Values estimated by a neural network for real and hypothetical materials

When RhSr6F12 (R-3) is calculated with ML-r2SCAN meta-GGA, the shear modulus of elasticity is 25.0 GPa.
We ran ML-r2SCAN meta-GGA on Fe5Al8Mg3Y2 (Pc) and found that its shear modulus of elasticity is 56 GPa.
We ran ML-r²SCAN+U on Mn4Pu2Sr4FrO16 (Pbam) and found that its shear modulus of elasticity is 74 GPa.
We ran ML-r2SCAN meta-GGA on Pa3ErGa2O12 (P21/c) and found that its shear modulus of elasticity is 74 GPa.
We ran ML-r²SCAN+rVV10 on In3NiSr2 (P-43m) and found that its shear modulus of elasticity is 24.4 GPa.
When MnIrIn (Pmma) is calculated with ML-r2SCAN meta-GGA, the shear modulus of elasticity is 60 GPa.
When SnAuF3 (P-1) is calculated with ML-r²SCAN+rVV10, the shear modulus of elasticity is 14.1 GPa.
We ran ML-r²SCAN+rVV10 on Ni3Mn9Ti3TaN12 (Cmmm) and found that its shear modulus of elasticity is 118 GPa.